Estimates for ideal, clean interfaces

With ML-r2SCAN+rVV10, we obtain for P6₃/mmc WSe₂(0001) on a R3̄m RbErO₂(101̄4) substrate an ideal work of separation (W_sep) of 0.41 J/m^2.
Calculations on Fm3̄m Au(110) on a Fm3̄m NaBr(110) substrate with ML-r2SCAN+rVV10 (remark: this method failed a lab check: work of separation) yield an ideal work of separation (W_sep) of 0.59 J/m^2.
With ML-r2SCAN+rVV10, we obtain for P4₂/mnm SnO₂(100) on a R3̄m RbLuSe₂(101̄4) substrate an ideal work of separation (W_sep) of 0.92 J/m^2.
With ML-r2SCAN+rVV10, we obtain for Cmcm Zr₃AlN(001) on a R3̄m B₁₃C₂(011̄2) substrate an ideal work of separation (W_sep) of 4.14 J/m^2.